ML estimates for real and hypothetical materials (not simulated directly)

At the ML-r²SCAN level, Zn7Al12 (space group P-1) shows a predicted bandgap energy of 0.00 eV.

According to ML-r²SCAN+rVV10 with HSE06 band edges, ML ZrSe₂ on a Zn(101̄0) electrode (remark: this method failed a lab check) has a φBn of 0.26 eV.

According to ML-r²SCAN+U, Rb2LiMnO4 (space group P21/m) (remark: without LO-TO splitting) has a maximum zone-center phonon frequency (no LO-TO splitting) of 856 cm⁻¹.

At the ML-r²SCAN level, trigonal CaTi₂Ir₃ (space group P3̄m1) shows a Drude plasma frequency of 3.54 eV.